Estimates, from a fitted model

Table. ML-estimated static dielectric constant ε_s.
Al3Pb10Br3O13 is 20
TbNbZn3ReO9 is 18
SbO2F is 12
BaTi0.57Hf0.43O3 is 71
Ba3LiTaO6 is 21
Cu1.81Bi0.19O is 10
Fm-3m Ca0.5Ni0.5O is 13
K1.8Rb0.2Te is 6.0
Pr2MgMnO6 is 20
Ni3O6Se is 9
Ta2Cd2Te7 is 25
Sr3AsN is 30
Ba2PrVO6 is 21
CaLaRhO4 is 17
KNdHfS4 is 16
La0.18Ca0.82MnO3 is 32